Machine-learning estimates, not calculations

1. cubic Y2O3 [Ia-3], Zr on Y's site next to interstitial Li: estimated HSE06 binding energy Eb for (Zr_Y-Li_i)⁰ from Zr_Y⁻ + Li_i⁺ (positive = bound) 0.65 eV